Surrogate-model predictions

Calculations on Y on Hf's site next to interstitial O in HfO2 (space group Pca21) with ML-predicted HSE06 yield a binding energy (positive if they attract) (Y_Hf(0) + O_i(+2) → Y_Hf–O_i(+2)) of 0.67 eV.